Q: What does ML-PBEsol with spin–orbit coupling give for Al4PdSi in I4_1/amd, #141?
A: The electron-phonon resistivity at 300 K is 17.1 μΩ·cm.

Task: estimate the ML-r²SCAN result for NiI2O6 in P3, #143.
Answer: directionally averaged lattice thermal conductivity κ_l at room temperature for a monoisotopic composition (Peierls–Boltzmann equation, r2SCAN) 2.18 W/m·K

Q: What does ML-r²SCAN give for Au3Cu3Ti10 in P4/nmm, #129?
A: The bare plasma frequency ω_pl is 2.79 eV.

Task: estimate the ML-r2SCAN with HSE06 band edges result for a ScB2/c-BN(110) stack (remark: this method failed a lab check).
Answer: barrier height Φ_Bn 3.00 eV

Q: What does ML-r²SCAN give for ordered USn0.5Ge0.5Te in P4/n, #85?
A: The predicted electronic band gap is 0.00 eV.

Q: What does ML-r2SCAN+rVV10 give for TaS2/single-layer PdSe2?
A: The rigid work of separation is 0.31 J/m².

Q: What does ML-r²SCAN give for Cu2Ge2BPd6 in Amm2, #38?
A: The bare plasma frequency ω_pl is 4.37 eV.

Q: What does ML-r2SCAN+rVV10 give for the Hg4LiSbTe3(100) surface in P-43m, #215?
A: The work function is 4.71 eV.

Task: estimate the ML-HSE06 with spin–orbit coupling result for the junction between InAlAs (37.5% In) and InGaSb (18.75% In) on GaSb(001) (remark: this method failed a lab check).
Answer: ΔE_c (In0.1875Ga0.8125Sb relative to In0.375Al0.625As) 0.10 eV

Task: estimate the ML-r2SCAN+rVV10 result for a-HfLuON (24.5 at.% Hf, 15 at.% Lu, 38.1 at.% O and 22.4 at.% N) (remark: a learned potential made the glass).
Answer: modulus of elasticity in tension 144 GPa

Task: estimate the ML-r2SCAN+rVV10 result for AlCd2LiTe4 in Pccn, #56.
Answer: hole effective mass m_h* 0.81 mₑ

Task: estimate the ML-r2SCAN with hybrid band edges result for amorphous Hf0.8Mg0.2O1.1N0.47 on Si (remark: a learned potential made the glass; this method failed a lab check).
Answer: ΔE_c (Hf0.8Mg0.2O1.1N0.47 relative to Si) 1.12 eV

Task: estimate the ML-r²SCAN result for the BC2N(010) surface in Cm, #8 (from the bulk band edges).
Answer: IP 5.71 eV

Q: What does ML-r²SCAN give for amorphous Al85C9Mg6 oxide (remark: a learned potential made the glass)?
A: The low-frequency dielectric constant is 8.3.

Q: What does ML-r2SCAN+rVV10 give for the Be2Rb4Cs4PoSe5(103) surface in P4/mmm, #123 (from the bulk band edges)?
A: The IP is 2.75 eV.

Q: What does ML-r²SCAN give for a-SiSrON (33.7 at.% Si, 5.5 at.% Sr, 36.5 at.% O and 24.3 at.% N) (remark: a learned potential made the glass)?
A: The low-frequency dielectric constant is 7.25.